# Values estimated by a neural network for possibly hypothetical materials (not simulated directly)

formula; symmetry; method; DOS effective mass md* of the conduction band [m0]
monoclinic cobalt manganese oxide (Co2Mn2O7); P21/c; ML-r2SCAN+U; 3.3
CuGaTeS; I212121; ML-DFT-r2SCAN; 0.125
orthorhombic cesium rubidium platinum oxide (CsRb2PtO4); Immm; ML-DFT-r2SCAN; 12.5
monoclinic Br2Cl4Cs2Tc; Pc; ML-r2SCAN+rVV10; 8.0
triclinic C7F6N6O6; P-1; ML-r2SCAN+rVV10; 9.9
trigonal lead manganese chloride (PbMn2Cl6); P-31m; ML-r2SCAN+U+rVV10; 3.2
double perovskite Bi2MnNiO6; P21/c; ML-r2SCAN+U; 0.88
cubic zinc rhodium telluride (Zn15RhTe16); I-43m; ML-r2SCAN+rVV10; 2.14
TlCr3Te3; P63/m; ML-DFT-r2SCAN; 1.96
triclinic CMn5O8; P1; ML-r2SCAN+U; 2.02
tetragonal AcC2KN4; I422; ML-DFT-r2SCAN; 1.18
YZnO3; P21/m; ML-r2SCAN+U; 2.66
orthorhombic potassium zirconium silver chloride (K2Zr3Ag4Cl18); Pbcm; ML-r2SCAN+rVV10; 7.1
PbAl2Se2S2; Cccm; ML-r2SCAN+rVV10; 1.53
orthorhombic H2LiNO3S; Pca21; ML-DFT-r2SCAN; 0.60
monoclinic Ag2O11P4; C2/m; ML-DFT-r2SCAN; 0.55
orthorhombic lithium yttrium zirconium sulfide (LiYZrS4); Imma; ML-DFT-r2SCAN; 0.63
monoclinic cesium rubidium bromide (Cs5RbBr6); C2/m; ML-r2SCAN+rVV10; 0.36
monoclinic sodium aluminum iron sulfide (Na3AlFe2S6); C2/m; ML-DFT-r2SCAN; 6.8
orthorhombic B2CaLi4O6; Pnnm; ML-DFT-r2SCAN; 0.65
orthorhombic F2K5PS4; Amm2; ML-DFT-r2SCAN; 0.95
MnCuWO6; P-31c; ML-r2SCAN+U; 3.7
orthorhombic BO6Pr3; Cmc21; ML-DFT-r2SCAN; 2.02
monoclinic Cs6Ge2K3NaS9; C2/m; ML-DFT-r2SCAN; 0.49
monoclinic CaN2O7Tl2; C2/m; ML-r2SCAN+rVV10; 2.54
monoclinic H8NNaO8V2; P21/c; ML-r2SCAN+rVV10; 12.2
LaZr3F15; R-3c; ML-DFT-r2SCAN; 25.0
KAlF4; Pmmn; ML-DFT-r2SCAN; 0.59
rhombohedral calcium lutetium oxide (Ca2Lu2O5); R-3m; ML-r2SCAN+rVV10; 0.60
tetragonal H4I4InN; P4/ncc; ML-r2SCAN+rVV10; 0.63
CaYCuO3; Cm; ML-DFT-r2SCAN; 1.35
triclinic As4Bi6MgO20; P-1; ML-DFT-r2SCAN; 1.93